Q: What does ML-r2SCAN with HSE06 band edges give for Mg on Tb's site in TbSF (P4/nmm) (in the growth that favours it most) (remark: further charges may be stable)?
A: The defect formation energy at mid-gap is 1.26 eV.

Task: estimate the ML-r2SCAN+rVV10 with HSE06 band edges result for H_i in orthorhombic ordered Sn0.2Ge0.8Se (Pnma) (in the growth that favours it most) (remark: further charges may be stable).
Answer: defect formation energy at mid-gap 1.53 eV